Estimated by a model fitted to DFT

estimated HSE predicts that a pair made of a Ta dopant on a Hf site and a Lu dopant on a Hf site in hafnium oxide in Pca21 (remark: shallow levels aren't counted) has a (5−/4−) level relative to the valence band maximum of 5.68 eV.